Estimated by a model fitted to DFT

tetragonal BiOCl(001) covered by cubic GeTe(100) was studied in ML-r²SCAN+rVV10, where its work of separation (WoS) equals 0.24 J m-2.
β-Zr$_2$N$_2$S(0001) covered by rhombohedral KSmS$_2$(0001) was studied in ML-r²SCAN+rVV10, where its work of separation (WoS) equals 0.29 J m-2.